Estimated by a model fitted to DFT

- P63/mmc Nb2GaC(0001) on F-43m InP(111)B: ML-estimated r2SCAN+rVV10 (remark: this method failed a lab check: work of separation) work of separation W<sub>sep</sub> 3.7 J m-2
- Zn<sub>2</sub>SnO<sub>4</sub> (010) [spinel (110)]/cubic CsPbBr<sub>3</sub> (110): ML-estimated r2SCAN+rVV10 work of separation W<sub>sep</sub> 0.9 J m-2
- PrScO<sub>3</sub> (100)/LiBr (100): ML-estimated r2SCAN+rVV10 work of separation W<sub>sep</sub> 0.7 J m-2
- PdGe (101)/PtSi (100): ML-estimated r2SCAN+rVV10 work of separation W<sub>sep</sub> 2.5 J m-2
- Pt (001)/SnO<sub>2</sub> (100) (rutile type) interface: ML-estimated r2SCAN+rVV10 (remark: this method failed a lab check: a work of adhesion's change between two substrates) work of separation W<sub>sep</sub> 1.8 J m-2
- HfTe<sub>3</sub> (001)/LaPt<sub>2</sub> (100): ML-estimated r2SCAN+rVV10 work of separation W<sub>sep</sub> 1.6 J m-2
- tetragonal MoO<sub>2</sub> (100)/SnS (100): ML-estimated r2SCAN+rVV10 (remark: this method failed a lab check: work of separation) work of separation W<sub>sep</sub> 0.4 J m-2
- YMg (110)/CrB<sub>4</sub> (101): ML-estimated r2SCAN+rVV10 work of separation W<sub>sep</sub> 3 J m-2
- LaPd<sub>3</sub> (100)/Pr<sub>2</sub>O<sub>2</sub>Se (0001): ML-estimated r2SCAN+rVV10 (remark: this method failed a lab check: work of separation) work of separation W<sub>sep</sub> 1.4 J m-2
- Dy<sub>2</sub>O<sub>2</sub>Te (101)/ThSe<sub>2</sub> (001): ML-estimated r2SCAN+rVV10 work of separation W<sub>sep</sub> 1 J m-2
- WC (10-10)/LiF (100): ML-estimated r2SCAN+rVV10 (remark: this method failed a lab check: work of separation) work of separation W<sub>sep</sub> 0.3 J m-2
- Pd<sub>3</sub>S (001)/BaPd (010): ML-estimated r2SCAN+rVV10 work of separation W<sub>sep</sub> 2.3 J m-2
- Ni<sub>3</sub>Sn<sub>4</sub> (100)/B<sub>6</sub>P (01-12): ML-estimated r2SCAN+rVV10 (remark: this method failed a lab check: work of separation) work of separation W<sub>sep</sub> 3.1 J m-2
- NbB (001)/LaRh (010): ML-estimated r2SCAN+rVV10 work of separation W<sub>sep</sub> 2.6 J m-2
- V (110)/RuGa<sub>2</sub> (001): ML-estimated r2SCAN+rVV10 (remark: this method failed a lab check: work of separation) work of separation W<sub>sep</sub> 4.6 J m-2
- VIr<sub>3</sub> (111)/PdSb<sub>2</sub> (111): ML-estimated r2SCAN+rVV10 work of separation W<sub>sep</sub> 2.9 J m-2
- Gd<sub>2</sub>Sn<sub>2</sub>O<sub>7</sub> (110)/AlSb (110): ML-estimated r2SCAN+rVV10 work of separation W<sub>sep</sub> 0.9 J m-2
- P42/mnm V8N(100) on Pm-3m PrCd(100): ML-estimated r2SCAN+rVV10 work of separation W<sub>sep</sub> 3.2 J m-2
- Ir (100)/Ta<sub>3</sub>B<sub>2</sub> (110): ML-estimated r2SCAN+rVV10 work of separation W<sub>sep</sub> 6.9 J m-2
- Rh (111)/NdCd (111): ML-estimated r2SCAN+rVV10 work of separation W<sub>sep</sub> 3.8 J m-2
- Be (0001)/tetragonal PbTiO<sub>3</sub> (100): ML-estimated r2SCAN+rVV10 (remark: this method failed a lab check: work of separation) work of separation W<sub>sep</sub> 1.3 J m-2
- Pt<sub>2</sub>B (10-10)/Li<sub>2</sub>PdO<sub>2</sub> (011): ML-estimated r2SCAN+rVV10 (remark: this method failed a lab check: work of separation) work of separation W<sub>sep</sub> 1 J m-2
- Hf<sub>2</sub>S (0001)/Tm (10-10): ML-estimated r2SCAN+rVV10 work of separation W<sub>sep</sub> 3.4 J m-2
- Fm-3m TiC(100) on P63/mmc Hf(10-10): ML-estimated r2SCAN+rVV10 work of separation W<sub>sep</sub> 3.9 J m-2